Machine-learning estimates, not calculations

Within surrogate r²SCAN+rVV10, the cubic BaNbO₃(110)/tetragonal Bi₂O₂Se(103) interface (remark: this method failed a lab check: work of separation) is found to have a work of separation of 1.73 J/m².

Pbcn W2C(010) on Pnma BaCO3(100) was studied in surrogate r²SCAN+rVV10 (remark: this method failed a lab check: work of separation), where its work of separation equals 1.2 J/m².